At the ML-r2SCAN+rVV10 level, the rhombohedral Cs₃K₂AuSb₂ (101̄4) surface (space group R3̄m, rhombohedral) shows a specific surface energy of 0.32 J/m^2.
At the ML-r2SCAN+U level, the (11-2) surface of KSiSbO4 (space group Cm) shows a specific surface energy of 0.68 J/m^2.
At the ML-r2SCAN+rVV10 with HSE06 band edges level, Mo₂N(001)/CaGa₂As₂(101̄4) (remark: this method failed a lab check) shows an n-SBH of 0.73 eV.
At the ML-r2SCAN meta-GGA level, a crystalline Cu₃Zr gate electrode on a-ZrO₂, with 4.5 O/nm² at the interface (remark: a learned potential made the glass) shows a work of adhesion Wad for rigid separation of 3.90 J/m^2.